Compound	Symmetry	System	Theory	Remark	Transition level above valence band (+1/0) [eV]
AlWO4	C2/m	interstitial H	ML-DD-RSH-CAM	further charges may be stable	2.12
Sr6MgZr(BO3)6	R-3	F-on-O substitution	ML-HSE06	further charges may be stable	4.84
ZrGeTe3	Pnma	Te-on-Zr antisite defect	ML-r²SCAN with HSE06 band edges	further charges may be stable	0.14
GaAlP2	R3m	interstitial P	ML-r²SCAN with HSE06 band edges	further charges may be stable	0.97
cubic antiperovskite K3OI	-	Cl-on-O substitution	ML-r²SCAN+rVV10 with HSE06 band edges	further charges may be stable	2.27
ordered Ba1.5Sr0.5ZnWO6	R3m	interstitial H atom	ML-r²SCAN with HSE06 band edges	further charges may be stable	3.82
zincblende MgS	-	F-on-S substitution	ML-HSE06	further charges may be stable	3.64
Ba2CdSi2O7	C2/c	C on O's site	ML-HSE06	further charges may be stable	2.33
Nd3CuSnS7	P63	interstitial S	ML-r²SCAN+rVV10 with HSE06 band edges	further charges may be stable; 4f levels left out	0.60
InGa3As4	P-43m	interstitial Ga	ML-HSE06	further charges may be stable	1.00
Ag2CdGeS4	I-42m	Gd-on-Ag substitution	ML-r²SCAN+rVV10 with HSE06 band edges	further charges may be stable; 4f levels left out	1.42
La2O2Se	P-3m1	O vacancy	ML-r²SCAN with HSE06 band edges	further charges may be stable	2.67
Li8N2S	I41md	N vacancy	ML-r²SCAN with HSE06 band edges	further charges may be stable	2.98
BaMg2As2	P-3m1	interstitial Ba	ML-HSE06	further charges may be stable	1.67
BaBi2B4O10	P21/c	vanadium-on-Bi substitution	ML-HSE06	further charges may be stable	1.83
LiMg2Si4As7	P21	As vacancy	ML-DD-RSH-CAM	further charges may be stable	0.66
HfGe3O8	Immm	interstitial Hf	ML-HSE06	further charges may be stable	3.98
Ga16BiAs15	P3m1	As-on-Ga antisite defect	ML-r²SCAN+rVV10 with HSE06 band edges	further charges may be stable	0.49
RaTiO3	R3m	interstitial O	ML-r²SCAN with HSE06 band edges	further charges may be stable	0.95
Ba2TiS4	P21/m	W-on-Ti substitution	ML-r²SCAN+rVV10 with HSE06 band edges	further charges may be stable	2.32
wolframite InNbO4	-	Nb-on-In antisite defect	ML-DD-RSH-CAM	further charges may be stable	4.75
Mg2ZnO3	P-3m1	C-on-O substitution	ML-HSE06	further charges may be stable	2.12
Mg13Nb2B6N18	I-4	B vacancy	ML-r²SCAN with HSE06 band edges	further charges may be stable	1.72
TaRuSb	F-43m	N on Sb's site	ML-DD-RSH-CAM	further charges may be stable	0.25
ZnGa2GeN4	I-42m	vanadium-on-Ga substitution	ML-DD-RSH-CAM	further charges may be stable	1.80
Sc2SbS5	C2/m	Sb on S's site	ML-DD-RSH-CAM	further charges may be stable	0.97
MgMnFeO4	P4122	interstitial Mn	ML-r²SCAN with HSE06 band edges	further charges may be stable	2.25
Hf2Ga4Pt3O16	C2/m	Nb-on-Hf substitution	ML-HSE06	further charges may be stable	2.27
Na2CN2	I4/mmm	interstitial N	ML-HSE06	further charges may be stable	2.25
TlPt2Se3	P-3m1	P on Se's site	ML-r²SCAN with HSE06 band edges	further charges may be stable	0.09
Ag2HgGeS4	Pc	interstitial H atom	ML-r²SCAN with HSE06 band edges	further charges may be stable	1.53
Y2TiSnO7	Imma	interstitial Sn	ML-r²SCAN with HSE06 band edges	further charges may be stable	3.81